Machine-learning estimates, not calculations

## HfZrO4 in Pc, Fe on Zr's site next to W on Hf's site, an ordered alloy
ML-estimated DFT-HSE06 results
binding energy Eb ((Fe_Zr–W_Hf)′′′′ from Fe_Zr′′ + W_Hf′′, > 0 is attractive): -0.2 eV

## m-zirconium dioxide, N_i–Cl_i complex
ML-predicted DFT-HSE06 results
remark: shallow levels aren't counted
ε(+1/0) − Ev: 2.38 eV

## monoclinic hafnia in P21/c, monoclinic, Mg_Hf–As_Hf complex
ML-estimated DFT-HSE06 results
binding energy Eb (EF at midgap, > 0 is attractive): 0.8 eV

## 4H-silicon carbide, Ge_Si–Cu_Si complex
estimated DFT-HSE06 results
remark: shallow levels aren't counted
ε(0/-1) − Ev: 0.57 eV

## alpha-quartz silicon dioxide in P3221, trigonal, Sb_Si–C_O complex
estimated DFT-HSE06 results
binding energy Eb (EF at the CBM, > 0 is attractive): -0.38 eV

## diamond-cubic germanium, K interstitial migration, +1 charge state
ML-estimated DFT-HSE06 results
migration barrier: 1.38 eV

## alpha-quartz GeO2 in P3121, Cd on Ge's site next to Mo on Ge's site
ML-predicted DFT-HSE06 results
binding energy Eb ((Cd_Ge–Mo_Ge)′ from Cd_Ge′′ + Mo_Ge^{•}, > 0 is attractive): 1.81 eV

## sapphire (aluminum oxide), P_Al–In_Al complex
estimated DFT-HSE06 results
binding energy Eb (EF at midgap, > 0 is attractive): 0.16 eV

## h-BN in P63/mmc, In on B's site next to Sn on B's site
ML-estimated DFT-HSE06 results
binding energy Eb ((In_B–Sn_B)^{•} from In_B^{×} + Sn_B^{•}, > 0 is attractive): -0.08 eV

## α-gallium(III) nitride, Ni_i–In_Ga complex
surrogate DFT-HSE06 results
remark: shallow levels aren't counted
ε(+1/0) − Ev: 1.82 eV

## diamond cubic silicon in Fd-3m, cubic, Cr_i–P_Si complex
ML-DFT-HSE06 results
remark: shallow levels aren't counted
ε(+1/0) − Ev: 1.11 eV

## wurtzite ZnO in P63mc, Sr on Zn's site next to Zn on O's site
estimated DFT-HSE06 results
binding energy Eb (EF at the CBM, > 0 is attractive): 0.24 eV

## monoclinic IGZO in P2/m, monoclinic, Si_Zn–Lu_In complex, compositionally ordered alloy
surrogate DFT-HSE06 results
binding energy Eb (neutral pair from neutral constituents, > 0 is attractive): 0.09 eV

## cubic scandia in Ia-3, cubic, Na_i–Li_Sc complex
surrogate DFT-HSE06 results
binding energy Eb (EF at the CBM, > 0 is attractive): 0.96 eV

## bulk 2H-tungsten diselenide, Ga interstitial migration, +3 charge state
surrogate DFT-r2SCAN results
migration barrier: 1.24 eV